Estimated by a model fitted to DFT

KZnF3(110) (Pm-3m)/BaPdS2(010) (Cmcm) was studied in ML-r²SCAN+rVV10, where its interface separation energy equals 0.68 J/m^2.
CuPd(110) on ZnF2(100) (rutile structure) was studied in ML-r²SCAN+rVV10 (remark: this method has passed no lab check, and failed one on pairs that react), where its work of interfacial separation per unit area equals 0.53 J/m^2.
Pm-3m ZrIr3(100) on Fm-3m Pt(110) was studied in ML-r²SCAN+rVV10, where its interface separation energy equals 5.31 J/m^2.
Within ML-r²SCAN+rVV10, La(111) on V2C(111) (ζ-Fe2N structure) (remark: this method has passed no lab check, and failed one on pairs that react) is found to have a work of interfacial separation per unit area of 2.9 J/m^2.
Co2Si(001) (Pnma)/BN(100) (F-43m) was studied in ML-r²SCAN+rVV10 (remark: this method failed a lab check: work of separation), where its interface separation energy equals 3.99 J/m^2.
Ti2GaN(0001) (P63/mmc)/Pt2Si(101) (I4/mmm) was studied in ML-r²SCAN+rVV10, where its interface separation energy equals 4.41 J/m^2.
Ni2B(110) (I4/mcm)/Zr(10-10) (P63/mmc) was studied in ML-r²SCAN+rVV10, where its interface separation energy equals 4.64 J/m^2.
Within ML-r²SCAN+rVV10, Mo2GaC(0001) (P63/mmc)/Tc(0001) (P63/mmc) is found to have an interface separation energy of 5.54 J/m^2.
Os(0001) (P63/mmc)/PdTe(0001) (P63/mmc) was studied in ML-r²SCAN+rVV10, where its interface separation energy equals 3.17 J/m^2.
Within ML-r²SCAN+rVV10, Ir(110) (Fm-3m)/SrIn2O4(001) (Pnma) (remark: this method failed a lab check: work of separation) is found to have an interface separation energy of 2.13 J/m^2.
NbN(10-10) (P-6m2)/FeAl6(100) (Cmcm) was studied in ML-r²SCAN+rVV10, where its interface separation energy equals 2.32 J/m^2.
Within ML-r²SCAN+rVV10, TiAl(110) (P4/mmm)/CdSe(100) (F-43m) (remark: this method failed a lab check: work of separation) is found to have an interface separation energy of 1.74 J/m^2.
Within ML-r²SCAN+rVV10, NiTe2(0001) (P-3m1)/CuTe(001) (Pmmn) is found to have an interface separation energy of 0.37 J/m^2.
CdCl2(0001) (R-3m)/PbTi3O7(001) (P21/m) was studied in ML-r²SCAN+rVV10, where its interface separation energy equals 0.36 J/m^2.
NiS(02-21) (R3m)/PrHg(110) (Pm-3m) was studied in ML-r²SCAN+rVV10, where its interface separation energy equals 2.48 J/m^2.
Within ML-r²SCAN+rVV10, Ti3B4(001) (Immm)/TiRu(110) (Pm-3m) is found to have an interface separation energy of 3.75 J/m^2.